A fitted model's guesses (not simulated directly):

| crystal | theory | remark | threshold shift [V] |
|---|---|---|---|
| amorphous SiO2/HfO2 with a mixed-oxide dipole layer (50% Ce, 50% Te) | ML-r²SCAN | a learned potential made the glass; this method failed a lab check; the HfO2 is largely crystalline | -0.630 |
| amorphous SiO2/HfO2 with an oxide layer of Th, at 10.9×10¹⁴ cations/cm² | ML-r²SCAN | a learned potential made the glass; this method failed a lab check; the HfO2 is largely crystalline | -0.413 |
| amorphous SiO2/HfO2 with a mixed-oxide dipole layer (75% In, 25% Eu) | ML-r²SCAN | a learned potential made the glass; this method failed a lab check; the HfO2 is largely crystalline | -0.225 |
| amorphous SiO2/HfO2 with a mixed-oxide dipole layer (75% La, 25% Nd) | ML-r²SCAN | a learned potential made the glass; this method failed a lab check; the HfO2 is largely crystalline | -0.631 |
| amorphous SiO2/HfO2 with a mixed-oxide dipole layer (75% U, 25% B) | ML-r²SCAN | a learned potential made the glass; this method failed a lab check; the HfO2 is largely crystalline | -0.277 |
| amorphous SiO2/HfO2 with an oxide layer of 50% Al and 50% Ta, at 10.9×10¹⁴ cations/cm² | ML-r²SCAN | a learned potential made the glass; this method failed a lab check; the HfO2 is largely crystalline | 0.065 |
| amorphous SiO2/HfO2 gate stack with 10.9×10¹⁴ cations/cm² in its 50% Lu–50% Ta oxide dipole layer | ML-r²SCAN | a learned potential made the glass; this method failed a lab check; the HfO2 is largely crystalline | -0.075 |
| amorphous SiO2/HfO2 with an oxide layer of 50% P and 50% Zr | ML-r²SCAN | a learned potential made the glass; this method failed a lab check; the HfO2 is largely crystalline | -0.293 |
| amorphous SiO2/HfO2 with a mixed-oxide dipole layer (75% Ba, 25% La) | ML-r²SCAN | a learned potential made the glass; this method failed a lab check; the HfO2 is largely crystalline | -1.213 |
| amorphous SiO2–HfO2 dielectric stack whose actinium oxide interlayer contains 3.6×10¹⁴ cations per square centimetre | ML-r²SCAN | a learned potential made the glass; this method failed a lab check; the HfO2 is largely crystalline | -0.599 |
| amorphous SiO2/HfO2 with a mixed-oxide dipole layer (75% Yb, 25% Pb) | ML-r²SCAN | a learned potential made the glass; this method failed a lab check; the HfO2 is largely crystalline | -0.446 |
| amorphous SiO2/HfO2 with an oxide layer of 75% Pr and 25% Zr | ML-r²SCAN | a learned potential made the glass; this method failed a lab check; the HfO2 is largely crystalline | -0.493 |
| amorphous SiO2/HfO2 with an oxide layer of 50% B and 50% Th | ML-r²SCAN | a learned potential made the glass; this method failed a lab check; the HfO2 is largely crystalline | -0.330 |
| amorphous SiO2/HfO2 with a mixed-oxide dipole layer (75% Nd, 25% Ge) | ML-r²SCAN | a learned potential made the glass; this method failed a lab check; the HfO2 is largely crystalline | -0.460 |
| amorphous SiO2/HfO2 with a mixed-oxide dipole layer (75% Po, 25% Ga) | ML-r²SCAN | a learned potential made the glass; this method failed a lab check; the HfO2 is largely crystalline | -0.720 |
| amorphous SiO2/HfO2 with a mixed-oxide dipole layer (75% Tc, 25% Mg) | ML-r²SCAN | a learned potential made the glass; this method failed a lab check; the HfO2 is largely crystalline | -0.256 |
| amorphous SiO2/HfO2 with a mixed-oxide dipole layer (75% Nb, 25% In) | ML-r²SCAN | a learned potential made the glass; this method failed a lab check; the HfO2 is largely crystalline | -0.177 |
| amorphous SiO2/HfO2 with a mixed-oxide dipole layer (75% Li, 25% La) | ML-r²SCAN | a learned potential made the glass; this method failed a lab check; the HfO2 is largely crystalline | -0.836 |
| amorphous SiO2/HfO2 with an oxide layer of 75% B and 25% Sc | ML-r²SCAN | a learned potential made the glass; this method failed a lab check; the HfO2 is largely crystalline | -0.187 |
| amorphous SiO2/HfO2 with a mixed-oxide dipole layer (75% Y, 25% B) | ML-r²SCAN | a learned potential made the glass; this method failed a lab check; the HfO2 is largely crystalline | -0.312 |
| amorphous SiO2/HfO2 with a mixed-oxide dipole layer (75% Mo, 25% Ca) | ML-r²SCAN | a learned potential made the glass; this method failed a lab check; the HfO2 is largely crystalline | -0.419 |
| amorphous SiO2/HfO2 with a mixed-oxide dipole layer (50% Ge, 50% Sm) | ML-r²SCAN | a learned potential made the glass; this method failed a lab check; the HfO2 is largely crystalline | -0.263 |
| amorphous SiO2/HfO2 with a mixed-oxide dipole layer (50% Mo, 50% Tm) | ML-r²SCAN | a learned potential made the glass; this method failed a lab check; the HfO2 is largely crystalline | -0.130 |
| amorphous SiO2/HfO2 with a mixed-oxide dipole layer (75% Pm, 25% Be) | ML-r²SCAN | a learned potential made the glass; this method failed a lab check; the HfO2 is largely crystalline | -0.442 |
| amorphous SiO2/HfO2 with an oxide layer of 50% Ge and 50% U | ML-r²SCAN | a learned potential made the glass; this method failed a lab check; the HfO2 is largely crystalline | -0.202 |
| amorphous SiO2/HfO2 with a mixed-oxide dipole layer (50% Mg, 50% In) | ML-r²SCAN | a learned potential made the glass; this method failed a lab check; the HfO2 is largely crystalline | -0.265 |
| amorphous SiO2/HfO2 with a mixed-oxide dipole layer (75% Eu, 25% Ge) | ML-r²SCAN | a learned potential made the glass; this method failed a lab check; the HfO2 is largely crystalline | -0.363 |
| amorphous SiO2/HfO2 with a mixed-oxide dipole layer (75% La, 25% V) | ML-r²SCAN | a learned potential made the glass; this method failed a lab check; the HfO2 is largely crystalline | -0.502 |
| amorphous SiO2/HfO2 with an oxide layer of 50% Rb and 50% Tb | ML-r²SCAN | a learned potential made the glass; this method failed a lab check; the HfO2 is largely crystalline | -1.210 |
| amorphous SiO2/HfO2 with a mixed-oxide dipole layer (50% Sm, 50% In) | ML-r²SCAN | a learned potential made the glass; this method failed a lab check; the HfO2 is largely crystalline | -0.322 |
| amorphous SiO2/HfO2 with a mixed-oxide dipole layer (75% Ga, 25% Sm) | ML-r²SCAN | a learned potential made the glass; this method failed a lab check; the HfO2 is largely crystalline | -0.084 |
| amorphous SiO2/HfO2 with a mixed-oxide dipole layer (75% Dy, 25% Ac) | ML-r²SCAN | a learned potential made the glass; this method failed a lab check; the HfO2 is largely crystalline | -0.445 |